Crystal	Space group	Method	Estimated band gap [eV]
C16H11N3	P-1	ML-HSE06	2.74
CdS2O6	P321	ML-HSE06	5.59